Within ML-r2SCAN with HSE06 band edges, the Hf4CuSi4–ZnS (110) interface (remark: this method failed a lab check) is found to have a Φ_Bn of 1.17 eV. Within ML-r2SCAN meta-GGA, the aluminum–germanium anti-site defect pair in hexagonal YAl3Ge3 (No. 194) (charge: 0) is found to have a formation energy of a close antisite pair of 1.85 eV. Within ML-r2SCAN+rVV10 with HSE06 band edges, Fm-3m Li2Te(111) on Fm-3m BaF2(110) is found to have a valence band offset (Li2Te relative to BaF2) of 5.12 eV. Within ML-r2SCAN meta-GGA, the (011) surface of RbH2PO3 (P21/c) (from the bulk band edges) is found to have an ionization potential (IP) of 6.74 eV.